Machine-learning estimates for real and hypothetical materials (not calculations).

When amorphous Se55Ti45 oxide is calculated with ML-r2SCAN (remark: a learned potential made the glass), the E$_{form}$ is -2.1 eV atom⁻¹.
We ran ML-r2SCAN+D3 on Ge$_{20}$Ga$_{12}$S$_{68}$ glass (remark: a learned potential made the glass) and found that its E$_{form}$ is -0.3 eV atom⁻¹.
We ran ML-r2SCAN on amorphous Al67Mg18Si10Ti5 oxide (remark: a learned potential made the glass) and found that its E$_{form}$ is -3.1 eV atom⁻¹.
When Ge$_{0.93}$Al$_{0.07}$O$_{1.241}$N$_{0.483}$ glass is calculated with ML-r2SCAN (remark: a learned potential made the glass), the E$_{form}$ is -1.7 eV atom⁻¹.
We ran ML-r2SCAN on La$_{0.6}$Si$_{0.25}$Y$_{0.11}$Ti$_{0.04}$O$_{0.983}$N$_{0.442}$ glass (remark: a learned potential made the glass) and found that its E$_{form}$ is -2.8 eV atom⁻¹.
When amorphous S16Si12Te72 is calculated with ML-r2SCAN+D3 (remark: a learned potential made the glass), the E$_{form}$ is 0.0 eV atom⁻¹.
We ran ML-r2SCAN on Y$_{0.48}$Si$_{0.45}$Al$_{0.07}$O$_{1.191}$N$_{0.356}$ glass (remark: a learned potential made the glass) and found that its E$_{form}$ is -2.9 eV atom⁻¹.
We ran ML-r2SCAN+D3 on Ge$_{43}$Te$_{36}$S$_{21}$ glass (remark: a learned potential made the glass) and found that its E$_{form}$ is 0.0 eV atom⁻¹.
When As$_{23}$Se$_{49}$Ge$_{28}$ glass is calculated with ML-r2SCAN+D3 (remark: a learned potential made the glass), the E$_{form}$ is -0.1 eV atom⁻¹.
When Ta$_{0.6}$Sc$_{0.3}$La$_{0.1}$O$_{1.527}$N$_{0.382}$ glass is calculated with ML-r2SCAN (remark: a learned potential made the glass), the E$_{form}$ is -2.7 eV atom⁻¹.
When amorphous Si12As4Te33Se51 is calculated with ML-r2SCAN+D3 (remark: a learned potential made the glass), the E$_{form}$ is -0.1 eV atom⁻¹.
We ran ML-r2SCAN on 66.7SiO$_{2}$–18.7Ta$_{2}$O$_{5}$–8.7La$_{2}$O$_{3}$–6Al$_{2}$O$_{3}$ glass (mol%) (remark: a learned potential made the glass) and found that its E$_{form}$ is -3.1 eV atom⁻¹.
When Si$_{0.44}$Sc$_{0.3}$Al$_{0.14}$La$_{0.12}$O$_{1.028}$N$_{0.462}$ glass is calculated with ML-r2SCAN (remark: a learned potential made the glass), the E$_{form}$ is -2.7 eV atom⁻¹.
We ran ML-r2SCAN on Si$_{0.5}$Mg$_{0.34}$Y$_{0.16}$O$_{1.072}$N$_{0.339}$ glass (remark: a learned potential made the glass) and found that its E$_{form}$ is -2.6 eV atom⁻¹.
We ran ML-r2SCAN+D3 on As$_{28}$Ga$_{24}$Si$_{2}$S$_{28}$Se$_{18}$ glass (remark: a learned potential made the glass) and found that its E$_{form}$ is -0.4 eV atom⁻¹.
When 80.6SiO$_{2}$–7.5Sc$_{2}$O$_{3}$–11.8MgO glass (mol%) is calculated with ML-r2SCAN (remark: a learned potential made the glass), the E$_{form}$ is -3.0 eV atom⁻¹.